Approximate values: calculated results with some random noise added.

The metastable transition level above valence band (+1/0) that approximate HSE06 hybrid DFT assigns to the Ta_Hf-Ca_Hf associate in monoclinic hafnium dioxide (remark: the host may rearrange around Ca_Hf–Ta_Hf(+1)) is 1.01 eV.
For the F_O-C_O associate in monoclinic zirconium oxide, we find the approximate HSE06 hybrid DFT metastable transition level above valence band (+6/+5) to be about 2.01 eV.
For the metastable transition level above valence band (-2/-3) for C on Al's site next to C on O's site in alpha-Al2O3 (R-3c) (remark: a level of C_Al–C_O may be missing), the approximate r2SCAN meta-GGA value is about 4.3 eV.
Q: What is the approximate r2SCAN meta-GGA metastable transition level above valence band (0/-1) for the V_Hf-Si_Hf associate in ferroelectric orthorhombic hafnium dioxide (remark: the host may rearrange around Si_Hf–v_Hf(0))? A: about 0.95 eV.
The approximate r2SCAN meta-GGA functional places the metastable transition level above valence band (-4/-5) for the W_Hf-F_O associate in ordered Hf0.5Zr0.5O2 (Pc, #7, ordered alloy phase) (remark: some electrons of F_O–W_Hf(-5) may be the host's own; F_O–W_Hf(-5) may not be converged) at 4.2 eV.
The short answer is that the approximate r2SCAN meta-GGA metastable transition level above valence band (+1/0) for the F_O-F_O associate in ordered Hf0.5Zr0.5O2 (Pc, #7, ordered alloy phase) is 4.5 eV.
Entry for Ca on Y's site next to Si on Y's site in cubic Y2O3 (Ia-3): approximate r2SCAN meta-GGA metastable transition level above valence band (0/-1) = about 3.99 eV.
In the case of the V_O-Nb_Ti associate in rutile (titania) (remark: sensitive to the host's soft mode), the metastable transition level above valence band (+1/0) from approximate HSE06 hybrid DFT is about 2.70 eV.
Going by approximate PBE0, the metastable transition level above valence band (+1/0) for the O_i-O_i associate in IGZO (P2/m, #10, ordered alloy phase) should be about 1.17 eV.
With approximate HSE06 hybrid DFT, the metastable transition level above valence band (+1/0) for the H_i-Zr_Al associate in w-aluminum nitride is 0.5 eV.
For Hf on Si's site next to interstitial Cu in α-quartz SiO2 (P3221), the metastable transition level above valence band (+1/0) expected from approximate HSE06 hybrid DFT is 5.9 eV.
What does approximate HSE06 hybrid DFT give for the metastable transition level above valence band (0/-1) of the V_O-N_O associate in tetragonal stannous oxide? about 0.6 eV.
As for S on O's site next to interstitial K in α-quartz SiO2 (P3221) (remark: the host may rearrange around S_O–K_i(0); the host may rearrange around S_O–K_i(-1)), the metastable transition level above valence band (0/-1) with approximate r2SCAN meta-GGA comes out at about 4.88 eV.
Using approximate HSE06 hybrid DFT, we find that the metastable transition level above valence band (+3/+2) for the Si_C-F_C associate in 4H-silicon carbide is about 1.37 eV.
Approximate HSE06 hybrid DFT metastable transition level above valence band (-3/-4) for a V_Hf center in ordered Hf0.5Zr0.5O2 (Pc, #7, ordered alloy phase) (remark: v_Hf can rearrange into a lower defect): 1.89 eV.
The predicted metastable transition level above valence band (-1/-2) for the F_i-Mg_Si associate in 4H-silicon carbide, using approximate HSE06 hybrid DFT, is about 2.13 eV.
